Surrogate-model predictions

Formula & Symmetry & System & Theory & Remark & Result \\
\hline
rutile germanium oxide & P4$_2$/mnm & pair made of a Si-on-O substitution and the Cr interstitial & ML-estimated HSE06 & shallow levels aren't counted & trap depth E$_c$ − E$_t$ (6+/8+) 3.15 eV \\
diamond cubic Si & Fd-3m & Sb on Si's site next to interstitial Co & ML-predicted HSE06 & shallow levels aren't counted & trap depth E$_c$ − E$_t$ (+/2+) 0.4 eV \\
InGaZnO$_4$ (indium gallium zinc oxide) & P2/m & pair made of an Ag-on-Ga substitution and a Mg-on-Zn substitution, compositionally ordered alloy & ML-estimated HSE06 & shallow levels aren't counted & trap depth E$_c$ − E$_t$ (2−/−) 1.5 eV \\
HfO$_2$ (hafnium dioxide) & Pca2$_1$ & pair made of an Y-on-Hf substitution and the Mn interstitial & ML-estimated HSE06 & shallow levels aren't counted & trap depth E$_c$ − E$_t$ (4−/3−) 0.24 eV \\